Estimated by a model fitted to DFT

When a chlorine substitutional on arsenic adjacent to a boron substitutional on indium in CuAu-type InGaAs₂ (chemically ordered alloy) is calculated with ML-predicted DFT-HSE06 (remark: shallow levels aren't counted), the transition level ε(2+/+) measured from the VBM is 0.49 eV.

We ran ML-DFT-HSE06 on oxygen at an interstitial site adjacent to beryllium at an interstitial site in diamond (carbon) (remark: shallow levels aren't counted) and found that its transition level ε(+/−) measured from the VBM is 2.92 eV.

When chromium at an interstitial site adjacent to tellurium on the cadmium site in zinc-blende cadmium(II) telluride is calculated with ML-estimated DFT-HSE06 (remark: shallow levels aren't counted), the transition level ε(+/0) measured from the VBM is 0.96 eV.

We ran ML-estimated DFT-HSE06 on a fluorine substitutional on oxygen adjacent to an aluminum substitutional on hafnium in hafnium(IV) silicate [I4₁/amd] (remark: shallow levels aren't counted) and found that its transition level ε(+/0) measured from the VBM is 0.25 eV.

When a tantalum substitutional on aluminum adjacent to a bromine substitutional on nitrogen in wurtzite aluminium nitride [P6₃mc] is calculated with estimated DFT-HSE06 (remark: shallow levels aren't counted), the transition level ε(+/0) measured from the VBM is 4.18 eV.

We ran ML-predicted DFT-HSE06 on hydrogen at an interstitial site adjacent to a sodium substitutional on zirconium in hafnium zirconate [Pc] (chemically ordered alloy) (remark: shallow levels aren't counted) and found that its transition level ε(2−/4−) measured from the VBM is 4.47 eV.

We ran surrogate DFT-HSE06 on nickel at an interstitial site adjacent to beryllium at an interstitial site in alpha-calcium difluoride (remark: shallow levels aren't counted) and found that its transition level ε(0/−) measured from the VBM is 8.85 eV.

When lithium at an interstitial site adjacent to an aluminum substitutional on zirconium in monoclinic zirconium(IV) oxide [P2₁/c] is calculated with estimated DFT-HSE06 (remark: shallow levels aren't counted), the transition level ε(+/0) measured from the VBM is 0.67 eV.

When C on Hf's site next to interstitial H in monoclinic HfO2 [P21/c] is calculated with surrogate DFT-HSE06 (remark: shallow levels aren't counted), the transition level ε(+/−) measured from the VBM is 3.26 eV.

We ran ML-predicted DFT-HSE06 on an oxygen self-interstitial adjacent to a carbon substitutional on tin in rutile tin(IV) oxide (remark: shallow levels aren't counted) and found that its transition level ε(+/0) measured from the VBM is 1.21 eV.

We ran surrogate DFT-HSE06 on an yttrium substitutional on titanium adjacent to a tantalum substitutional on titanium in rutile titanium(IV) oxide (remark: shallow levels aren't counted) and found that its transition level ε(2+/+) measured from the VBM is 0.31 eV.

When Fe on Al's site next to In on Al's site in θ-Al2O3 [C2/m] is calculated with surrogate DFT-HSE06 (remark: shallow levels aren't counted), the transition level ε(0/−) measured from the VBM is 3.93 eV.

When a tellurium substitutional on sulfur adjacent to a chlorine substitutional on sulfur in molybdenite (moly disulfide) [P6₃/mmc] is calculated with estimated DFT-HSE06 (remark: shallow levels aren't counted), the transition level ε(+/0) measured from the VBM is 0.93 eV.

We ran ML-estimated DFT-HSE06 on Ag on Si's site next to N on O's site in alpha-quartz SiO2 [P3221] (remark: shallow levels aren't counted) and found that its transition level ε(3−/4−) measured from the VBM is 5.98 eV.

When lithium at an interstitial site adjacent to germanium on the oxygen site in alpha-quartz germanium(IV) oxide [P3₁21] is calculated with estimated DFT-HSE06 (remark: shallow levels aren't counted), the transition level ε(3+/2+) measured from the VBM is 1.68 eV.

When vanadium at an interstitial site adjacent to vanadium at an interstitial site in diamond cubic elemental silicon is calculated with ML-predicted DFT-HSE06 (remark: shallow levels aren't counted), the transition level ε(2+/+) measured from the VBM is 0.42 eV.

We ran surrogate DFT-HSE06 on vanadium at an interstitial site adjacent to potassium at an interstitial site in wurtzite zinc monoxide (remark: shallow levels aren't counted) and found that its transition level ε(2+/+) measured from the VBM is 2.5 eV.

When a hafnium substitutional on gallium adjacent to a silver substitutional on gallium in beta-gallium sesquioxide [C2/m] is calculated with ML-predicted DFT-HSE06 (remark: shallow levels aren't counted), the transition level ε(2+/+) measured from the VBM is 0.3 eV.

When a lithium substitutional on silicon adjacent to a calcium substitutional on silicon in β-trisilicon tetranitride [P6₃/m] is calculated with ML-DFT-HSE06 (remark: shallow levels aren't counted), the transition level ε(3−/4−) measured from the VBM is 3.19 eV.

When a tantalum substitutional on beryllium adjacent to a hafnium substitutional on beryllium in wurtzite beryllium monoxide [P6₃mc] is calculated with estimated DFT-HSE06 (remark: shallow levels aren't counted), the transition level ε(−/2−) measured from the VBM is 8.5 eV.

We ran ML-predicted DFT-HSE06 on a tantalum substitutional on gallium adjacent to a beryllium substitutional on gallium in cubic gallium monoarsenide (remark: shallow levels aren't counted) and found that its transition level ε(0/−) measured from the VBM is 1.19 eV.

When a germanium substitutional on magnesium adjacent to an aluminum substitutional on magnesium in periclase (magnesium monoxide) is calculated with ML-predicted DFT-HSE06 (remark: shallow levels aren't counted), the transition level ε(3+/+) measured from the VBM is 3.88 eV.

We ran surrogate DFT-HSE06 on an arsenic substitutional on silicon adjacent to an aluminum substitutional on silicon in disilicon dinitride oxide [Cmc2₁] (remark: shallow levels aren't counted) and found that its transition level ε(0/2−) measured from the VBM is 4.57 eV.

We ran ML-DFT-HSE06 on K on Zn's site next to interstitial H in InGaZnO4 [P2/m] (an ordered alloy) (remark: shallow levels aren't counted) and found that its transition level ε(2+/+) measured from the VBM is 0.25 eV.

We ran ML-predicted DFT-HSE06 on Al on W's site next to C on S's site in 2H-WS2 [P63/mmc] (remark: shallow levels aren't counted) and found that its transition level ε(2−/3−) measured from the VBM is 1.03 eV.

When C on Zn's site next to a vacancy of Zn in zinc-blende ZnSe [F-43m] is calculated with ML-DFT-HSE06 (remark: shallow levels aren't counted), the transition level ε(0/2−) measured from the VBM is 2.03 eV.

We ran estimated DFT-HSE06 on Ge on Y's site next to Sn on Y's site in cubic Y2O3 [Ia-3] (remark: shallow levels aren't counted) and found that its transition level ε(0/2−) measured from the VBM is 4.12 eV.

When potassium at an interstitial site adjacent to a platinum substitutional on germanium in zinc-blende SiGe [F4̄3m] (chemically ordered alloy) is calculated with estimated DFT-HSE06 (remark: shallow levels aren't counted), the transition level ε(0/−) measured from the VBM is 0.68 eV.

We ran surrogate DFT-HSE06 on a beryllium substitutional on tungsten adjacent to a beryllium substitutional on tungsten in 2H-tungsten(IV) selenide (remark: shallow levels aren't counted) and found that its transition level ε(0/−) measured from the VBM is 0.52 eV.

When In on Ga's site next to Sr on Ga's site in zinc-blende GaP [F-43m] is calculated with ML-estimated DFT-HSE06 (remark: shallow levels aren't counted), the transition level ε(+/0) measured from the VBM is 0.07 eV.

When iron at an interstitial site adjacent to an arsenic substitutional on carbon in 4H-carborundum is calculated with ML-estimated DFT-HSE06 (remark: shallow levels aren't counted), the transition level ε(3+/2+) measured from the VBM is 0 eV.